These calculated values have been blurred a little, so none is exact

GaAs (gallium arsenide), copper–silicon complex (Cu<sub>Ga</sub>–Si<sub>As</sub>) / approximate HSE06 (remark: Cu_Ga–Si_As can rearrange into a lower defect) / association energy (Cu<sub>Ga</sub>[-1] + Si<sub>As</sub>[-1] → (Cu<sub>Ga</sub>–Si<sub>As</sub>)[-2], > 0 is attractive) 0.04 eV